These calculated values have been blurred a little, so none is exact

1. α-alumina, N<sub>O</sub>-V<sub>O</sub> associate: approximate hybrid DFT (HSE06) (+/0) level relative to the valence band maximum 3.79 eV
2. m-zirconia, Cl<sub>O</sub>-Sc<sub>Zr</sub> associate: approximate hybrid DFT (HSE06) (2+/0) level relative to the valence band maximum 0.83 eV
3. anatase titanium dioxide [I4<sub>1</sub>/amd, No. 141], Nb<sub>Ti</sub>-Y<sub>Ti</sub> associate: approximate hybrid DFT (HSE06) (+/0) level relative to the valence band maximum 0.85 eV
4. rutile GeO2 [P42/mnm], vacancy of O next to interstitial H: approximate hybrid DFT (HSE06) (remark: the atom fills the vacancy) complex binding energy (neutral defects, > 0 is attractive) 1.3 eV
5. zinc blende gallium phosphide [F-43m, No. 216], V<sub>Ga</sub>-H<sub>i</sub> associate: approximate hybrid DFT (HSE06) (remark: v_Ga can rearrange into a lower defect) complex binding energy (V<sub>Ga</sub><sup>-</sup> + H<sub>i</sub><sup>+</sup> → (V<sub>Ga</sub>–H<sub>i</sub>)<sup>0</sup>, > 0 is attractive) 2.44 eV
6. diamond cubic silicon [Fd-3m, No. 227], As<sub>Si</sub>-Pt<sub>Si</sub> associate: approximate hybrid DFT (HSE06) complex binding energy (As<sub>Si</sub><sup>+</sup> + Pt<sub>Si</sub><sup>-</sup> → (As<sub>Si</sub>–Pt<sub>Si</sub>)<sup>0</sup>, > 0 is attractive) 1.11 eV
7. zinc-blende CdTe [F-43m], Na on Cd's site next to P on Te's site: approximate hybrid DFT (HSE06) (remark: the host may rearrange around Na_Cd–P_Te(0); a lower state of Na_Cd–P_Te(0) may be missing) (0/-) level's depth below the conduction band minimum 0.37 eV
8. carbon [Fd-3m, No. 227], As<sub>C</sub>-P<sub>C</sub> associate: approximate hybrid DFT (HSE06) (remark: As_C–P_C(-1) has rearranged away from the named sites; the host may rearrange around As_C–P_C(-1)) complex binding energy (As<sub>C</sub><sup>0</sup> + P<sub>C</sub><sup>0</sup> + e⁻ → (As<sub>C</sub>–P<sub>C</sub>)<sup>-</sup>, > 0 is attractive) 2.85 eV
9. 4H-SiC [P63mc], As on Si's site next to vanadium (V, which isn't a vacancy) on Si's site: approximate hybrid DFT (HSE06) (2+/+) level relative to the valence band maximum 0.08 eV
10. beta-gallium oxide, Be<sub>Ga</sub>-In<sub>Ga</sub> associate: approximate hybrid DFT (HSE06) complex binding energy (Be<sub>Ga</sub><sup>-</sup> + In<sub>Ga</sub><sup>0</sup> → (Be<sub>Ga</sub>–In<sub>Ga</sub>)<sup>-</sup>, > 0 is attractive) -0.17 eV
11. Y2O3 [Ia-3], N migration by the vacancy mechanism, bixbyite, on O's site, paired with a vacancy of O, charge +1: approximate hybrid DFT (HSE06) E<sub>mig</sub> for 3D diffusion 1.62 eV
12. wurtzite GaN [P63mc], C on Ga's site next to C on N's site: approximate hybrid DFT (HSE06) (remark: the host may rearrange around C_Ga–C_N(+3)) (3+/+) level relative to the valence band maximum 0.38 eV